Learned estimates of DFT results for known or invented materials (not calculations).

[ML-r2SCAN] CEr6Ga10Pd4Sc3 in P4/mmm: C12 = 60 GPa
[ML-r2SCAN] TiAl8Cu7Au14 in P4/mmm: C12 = 131 GPa
[ML-r2SCAN] Ca3FeNp3O12Ru in P-1: C12 = 119 GPa
[ML-r2SCAN+U and HSE06] AcFeNi2O6 in R3: C12 = 133 GPa
[ML-r2SCAN] Co2CrFe2TiZn2 in P4/mmm: C12 = 51 GPa
[ML-r2SCAN] Pd5Ge2 in R-3m: C12 = 140 GPa
[ML-r2SCAN] Y3Sb2Ru3W in P-3m1: C12 = 102 GPa
[ML-r2SCAN+rVV10] Ag2AuCuGa2Te8 in P21/c: C12 = 28 GPa
[ML-r2SCAN+rVV10] Sc7CaC3 in P3m1: C12 = 42 GPa
[ML-r2SCAN] Ag8MnNi5Y2Zn6 in C2/m: C12 = 85 GPa
[ML-r2SCAN] Ho2O2Se in P-3m1: C12 = 89 GPa
[ML-r2SCAN+rVV10] Ba2BSbO in P21/m: C12 = 24 GPa
[ML-r2SCAN] AsCuMnS4 in Imma: C12 = 43 GPa
[ML-r2SCAN] Ag8CaSc3 in R3m: C12 = 64 GPa
[ML-r2SCAN+rVV10] Cd2F6Hg in P3112: C12 = 84 GPa
[ML-r2SCAN] MgGeSn in Pnma: C12 = 35 GPa